# Machine-learning estimates for real and hypothetical materials (not simulated directly)

| crystal | theory | remark | threshold shift [V] |
|---|---|---|---|
| amorphous SiO2/HfO2 with a mixed-oxide dipole layer (75% Sr, 25% Gd) | ML-r²SCAN | a learned potential made the glass; this method failed a lab check; the HfO2 is largely crystalline | -1.01 |